Estimated by a model fitted to DFT

ML-predicted HSE06 gives a nearest-neighbor pair of Ti at a W site and a Sc_W substitution in bulk 2H-WS2 (remark: shallow levels aren't counted) a ε(-1/-2) above the valence band maximum of 0.58 eV.

estimated HSE06 predicts that a nearest-neighbor pair of a H_i interstitial and a tin atom occupying a zinc site in zinc-blende ZnTe (remark: shallow levels aren't counted) has a transition level above valence band (+1/-1) of 1.46 eV.

ML-estimated HSE06 predicts that Sr at a site normally held by Si as a nearest neighbour of Zn at a site normally held by Si in α-quartz SiO2 has a binding energy (positive if they attract) (between neutral defects) of 3.07 eV.

surrogate HSE06 predicts that a nearest-neighbor pair of a Li_i interstitial and a Ba atom occupying a Ga site in zinc-blende GaAs [F-43m] has a binding energy (positive if they attract) (between neutral defects) of 1.57 eV.

ML-estimated HSE06 gives the Be_Al-K_Al complex in wurtzite AlN (remark: shallow levels aren't counted) a transition level below conduction band (+1/0) of 4.81 eV.

estimated r2SCAN predicts that interstitial Ni [0] in Ga2O3 (β-phase) has a migration barrier of 0.33 eV.

ML-estimated HSE06 gives the In_Zr-H_i complex in baddeleyite (ZrO2) a binding energy of the pair in charge state 0 of 0.46 eV.

surrogate HSE06 gives one Y atom in place of a host Hf atom with an interstitial O atom as its nearest neighbour in Hf0.5Zr0.5O2 in hafnia's polar orthorhombic form, with Hf and Zr in alternate (001) planes a binding energy (positive if they attract) (between neutral defects) of 0.72 eV.

ML-predicted HSE06 predicts that the Ti_Zr-Ti_Zr pair in zircon-type ZrSiO4 has a binding energy, neutral complex from neutral partners of 0.04 eV.

surrogate HSE06 predicts that K substituting for Si with Zr occupying one C site as its nearest neighbour in 3C-SiC (remark: shallow levels aren't counted) has a transition level above valence band (0/-1) of 1.55 eV.

surrogate HSE06 gives one Si atom in place of a host Zn atom as a nearest neighbour of the Si_S substitutional defect in zinc-blende ZnS [F-43m] (remark: shallow levels aren't counted) a thermodynamic +1/0 level above the valence band of 1.13 eV.

estimated HSE06 gives substitutional Se on the N sublattice beside substitutional La on the B sublattice in bulk hexagonal BN (remark: shallow levels aren't counted) a position of the +3/+2 level above the VBM of 0.34 eV.

ML-estimated HSE06 gives the nearest-neighbour pair of P occupying one O site and In occupying one Hf site in monoclinic HfO2 (remark: shallow levels aren't counted) a +2/-2 charge-state transition energy above the VBM of 2.72 eV.

estimated HSE06 gives F on O's site next to Sr on Al's site in theta-Al2O3 [C2/m] a E_B (neutral) of 6.57 eV.

estimated HSE06 predicts that a complex of interstitial Mn and an extra, interstitial O atom in diamond cubic Si (remark: shallow levels aren't counted) has a +2/+1 level relative to the VBM of 0.2 eV.

ML-estimated HSE06 predicts that O at an interstitial site paired with substitutional Cu on the Y site at nearest-neighbour distance in bixbyite Y2O3 (remark: shallow levels aren't counted) has a thermodynamic charge transition level (-1/-3) from the valence band of 2.51 eV.

estimated r2SCAN predicts that vanadium migration by the vacancy mechanism in TaC [Fm-3m] (rock-salt, on Ta's site, paired with a vacancy of Ta) has a migration barrier of 4.74 eV.

surrogate HSE06 gives the 1NN complex of a single Mn atom replacing Si with Y at a site normally held by Si in orthorhombic Si2N2O (remark: shallow levels aren't counted) a transition level for 0/-1 relative to the VBM of 2.06 eV.

ML-HSE06 predicts that P on Ge's site next to interstitial Mn in SiGe, ordered as zinc blende (the real alloy is random) has a binding energy of the neutral pair of 0.42 eV.

surrogate HSE06 gives the nearest-neighbour configuration of one Al atom in place of a host Mg atom and substitutional Sb on the Mg site in MgO [Fm-3m] a complex binding energy, Al_Mg(+1) + Sb_Mg(+2) → Al_Mg–Sb_Mg(+3) of -0.64 eV.

surrogate HSE06 gives a nearest-neighbor pair of magnesium substituting for titanium and calcium substituting for titanium in rutile TiO2 (remark: shallow levels aren't counted) a -2/-4 level below the conduction band minimum of 2.57 eV.

ML-predicted HSE06 predicts that a single Nb atom replacing In next to Co at an interstitial site in bixbyite In2O3 (remark: shallow levels aren't counted) has a location of ε(+5/+4) above the valence band edge of 0.37 eV.

ML-estimated r2SCAN predicts that P-site N with an adjacent P vacancy with charge -1 in GaP [F-43m] (zinc-blende) has a migration barrier of 2.63 eV.

surrogate HSE06 gives the Cu_i defect next to the K-on-Al substitution in zinc-blende AlAs [F-43m] an energy lowering upon pairing, K_Al(-1) + Cu_i(+1) → K_Al–Cu_i(0) of 0.83 eV.